Please note that all values here are machine-learned estimates of the indicated method's results, not actual calculations or measurements. Some random noise has been added.

In this work, the segregation energy (negative when the best interface site is more stable than a site inside the semiconductor) for the amorphous Y0.8Sr0.2O1.4/Si(001) interface with Al at an interstitial site (remark: an idealized interface; a learned potential made the glass) at the ML-r2SCAN level is about -1.9 eV.
Turning to an extra Ta atom between lattice sites at the interface that Si(110) forms with PtGe2 (CaCl2 type) (remark: an idealized interface), the ML-r2SCAN solute segregation energy (energy with the dopant at its preferred interface site less that with it in the semiconductor) amounts to -1.90 eV.
Q: What is the ML-r2SCAN minimum segregation energy (interface minus semiconductor interior, at the most favourable site) for Cu at an interstitial site where Ca (fcc) meets Si(110) (remark: an idealized interface)? A: -2.1 eV.
The ML-r2SCAN value of the segregation energy (energy change on moving the dopant from inside the semiconductor to its most stable interface site) for Ta on Ge(111) with the Ag_i defect at the interface (remark: an idealized interface) is -1.3 eV.
Question: For B occupying one Si site located at the Si(110)/IrSi (MnP type) boundary (remark: an idealized interface), what is the segregation energy per dopant atom in ML-r2SCAN? Answer: -0.5 eV.
For the interfacial dopant segregation energy of the Ni3Ge/Si(111) interface with a single Al atom replacing Si (remark: an idealized interface), ML-r2SCAN yields -1.38 eV.
Next is the Li_i defect at the boundary between SiGe(001) and a film of amorphous Hf0.9Si0.1O1.45N0.36 (remark: an idealized interface; a learned potential made the glass), where ML-r2SCAN puts the segregation energy (energy change on moving the dopant from inside the semiconductor to its most stable interface site) at -1.4 eV.
The minimum segregation energy (interface minus semiconductor interior, at the most favourable site) that ML-r2SCAN assigns to a substitutional P atom at the SiGe(001) face beneath a layer of Pt3Si (remark: an idealized interface) is -1.3 eV.
The short answer is that the ML-r2SCAN dopant segregation energy (best interface site relative to the semiconductor interior, negative if the interface is preferred) for As substituting for Si in the interfacial region of Cd/Si(001) (remark: an idealized interface) is -1.4 eV.
The entry for substitutional As on the Ge site located at the Ge(001)/Ag boundary (remark: an idealized interface) records the ML-r2SCAN segregation energy (negative when the best interface site is more stable than a site inside the semiconductor) as about -0.9 eV.
In the case of the Zn_i defect placed at the HfNi2Si2-on-Si(111) interface (remark: an idealized interface), the bulk-to-interface segregation energy from ML-r2SCAN is -2.0 eV.
The ML-r2SCAN interfacial segregation energy for interstitial F in the interfacial region of LaSe/Si(111) (remark: an idealized interface) is -3.31 eV.
